Surrogate-model predictions for known or invented materials (not calculations).

ML-DFT (r2SCAN) run on HNbN2 (Pnma), (010) surface plane finished: E_vac − E_VBM = 5.55 eV
ML-r2SCAN+U run on Li2NiO3 (Fddd), (012) surface finished: E_vac − E_VBM = 5.61 eV